Surrogate-model predictions

| Formula | Theory | Work of separation [J/m²] |
|---|---|---|
| B2 TbZn(100)/rutile-type RuO2(101) interface | ML-predicted r²SCAN+rVV10 | 5.4 |